Machine-learning estimates, not calculations

{"compound": "4H-silicon carbide", "system": "nearest-neighbor Cl_C–Ga_C pair", "method": "ML-predicted HSE06", "remark": "shallow levels aren't counted", "transition level above valence band (-1/-2) [eV]": 3.14}
{"compound": "θ-aluminium oxide", "system": "nearest-neighbor F_O–Te_O pair", "method": "ML-estimated HSE06", "remark": "shallow levels aren't counted", "transition level above valence band (+1/-1) [eV]": 5.66}
{"compound": "m-hafnium dioxide", "system": "nearest-neighbor Sr_Hf–Ni_i pair", "method": "ML-estimated HSE06", "binding energy (positive if they attract) (Sr_Hf(-2) + Ni_i(0) → Sr_Hf–Ni_i(-2)) [eV]": 0.45}
{"compound": "monoclinic ZrO2", "space_group": "P21/c", "system": "Ga on Zr's site next to Na on Zr's site", "method": "ML-estimated HSE06", "remark": "shallow levels aren't counted", "transition level above valence band (-2/-4) [eV]": 2.15}
{"compound": "β-Si3N4", "space_group": "P63/m", "system": "Na on Si's site next to Ti on Si's site", "method": "ML-HSE06", "binding energy (positive if they attract) (Na_Si(-3) + Ti_Si(-1) → Na_Si–Ti_Si(-4)) [eV]": -1.38}